# ML estimates for possibly hypothetical materials

ML-r²SCAN+U run on monoclinic Ca2CeMoO6 (space group #14) finished: effective mass of holes = 5.6 m0
ML-r²SCAN+rVV10 run on tetragonal Cs2RuI5Cl (space group #107) finished: effective mass of holes = 1.46 m0
ML-r2SCAN run on orthorhombic RbK2NaH4 (space group #63) finished: effective mass of holes = 3.9 m0
ML-r²SCAN+U run on triclinic Rb2Na3ReWF12 (space group #2) finished: effective mass of holes = 30.6 m0
ML-r2SCAN run on cubic Sr6Ga2Ge2O5 (space group #195) finished: effective mass of holes = 1.08 m0
ML-r²SCAN+rVV10 run on LiInF2 (space group Ima2) finished: effective mass of holes = 0.79 m0
ML-r²SCAN+rVV10 run on In4SiS4 (space group Cc) finished: effective mass of holes = 0.71 m0
ML-r2SCAN run on orthorhombic BiSbO3 (space group #58) finished: effective mass of holes = 1.88 m0
ML-r²SCAN+rVV10 run on CsCu2TaSe4 (space group Ama2) finished: effective mass of holes = 1.45 m0
ML-r²SCAN+rVV10 run on orthorhombic RbAg2IBr2 (space group #17) finished: effective mass of holes = 1.42 m0
ML-r2SCAN run on GeSi7As6 (space group C2/m) finished: effective mass of holes = 0.56 m0
ML-r²SCAN+rVV10, averaged at 300 K run on cubic magnesium selenide (space group #225) finished: mean hole effective mass mh* = 0.85 m0
ML-r²SCAN+rVV10 run on orthorhombic CsY2CuTeS3 (space group #63) finished: effective mass of holes = 0.73 m0
ML-r²SCAN+rVV10 run on monoclinic Si4H6N11NaO2 (space group #15) finished: effective mass of holes = 5.9 m0
ML-r2SCAN run on triclinic PrNdF6 (space group #2) finished: effective mass of holes = 5.4 m0
ML-r²SCAN+rVV10 run on monoclinic (NH4)2Sr3(SbO3F)4 (space group #14) finished: effective mass of holes = 13.0 m0
ML-r²SCAN+rVV10 run on triclinic BaAg2SnTe3S (space group #1) finished: effective mass of holes = 0.39 m0
ML-r²SCAN+rVV10 run on tetragonal C2H12N6O8S2Zn (space group #122) finished: effective mass of holes = 12.5 m0
ML-r²SCAN+rVV10 run on cubic La2Bi6S13 (space group #206) finished: effective mass of holes = 2.51 m0
ML-r²SCAN+U run on Ba4CrSn3S12 (space group P-1) finished: effective mass of holes = 3.7 m0
ML-r²SCAN+rVV10 run on monoclinic Cs3K4RbZn2As4 (space group #14) finished: effective mass of holes = 3.8 m0
ML-r²SCAN+rVV10 run on orthorhombic LaBrCl2 (space group #63) finished: effective mass of holes = 1.60 m0
ML-r²SCAN+U run on tetragonal SeSnIrO6 (space group #102) finished: effective mass of holes = 2.90 m0
ML-r²SCAN+rVV10 run on CsAuSi (space group Cmce) finished: effective mass of holes = 0.75 m0
ML-r2SCAN run on La5B4N9 (space group Pbcm) finished: effective mass of holes = 2.12 m0
ML-r2SCAN run on hexagonal Li2BaSnS4 (space group #186) finished: effective mass of holes = 1.35 m0
ML-r²SCAN+rVV10 run on triclinic H24C24SeSO6 (space group #2) finished: effective mass of holes = 11.5 m0
ML-r2SCAN run on monoclinic K3Ce2AgSe6 (space group #12) finished: effective mass of holes = 3.3 m0
ML-r²SCAN+rVV10 run on tetragonal Rb4AgOBr (space group #107) finished: effective mass of holes = 1.21 m0
ML-r2SCAN run on triclinic Bi5HfO7(NO3)4F (space group #2) finished: effective mass of holes = 7.0 m0
ML-r2SCAN run on PbCdPuS3 (space group P21/m) finished: effective mass of holes = 2.70 m0
ML-r²SCAN+rVV10 run on rhombohedral K7Ta7Zn3Sb2As18 (space group #146) finished: effective mass of holes = 1.44 m0